Estimates, from a fitted model

For each compound: ML-estimated static dielectric constant; ML-estimated band-gap energy [eV]; ML-estimated bulk modulus B [gigapascals]; ML-estimated Debye temperature Θ_D [K]; ML-estimated highest Raman-active frequency [cm^-1]
HGeGaO4: 7.3 5.29 79 440 1875
Ca3As1.7B0.3O2.76: 13.3 2.12 59 370 991
Sr(AsO3)2: 9.3 5.09 114 490 753
SmAuO3: 12.7 2.43 132 320 648
Ba0.86Se0.14FeO3: 20.8 1.90 113 390 717
Sr1.2Ca0.8YTaO6: 24.4 4.67 143 460 804
Ba1.12Sr0.8Tb0.04Ce0.04MgGe2O7: 9.6 5.01 84 390 875
CsK3Mg3F10: 6.8 10.34 58 430 501
AlGeHMgO5 (P2_1/c): 7.7 6.15 124 670 1721
CoScO3 perovskite: 17.3 1.66 217 620 692
YSb2O4F: 18.3 2.95 71 340 673
Tb2Ce3Fe3Co2O15: 23.9 1.48 159 410 663
Ca4Ta3HO12: 32.1 4.63 132 440 1263
CaZrSi3O9: 8.3 6.71 134 620 1096
Zn0.1Ca0.9O (Fm-3m): 12.6 6.20 117 600 465
Li2CoO2: 11.0 2.64 87 520 710
LaCdSnP3: 19.9 0.88 65 280 332
Cd4PrB3O10: 12.0 3.69 119 360 1273
I2O7: 7.6 3.11 28.2 270 910
AlAs2AuSe6: 18.0 1.36 26.8 180 368
BaSn(VO4)2: 10.4 2.88 53 340 959
Ta4MnPt2O13: 26.9 2.27 216 400 869
Ca3CoO4: 13.3 3.09 123 540 530
Cd3Al2F12: 7.4 7.44 77 360 631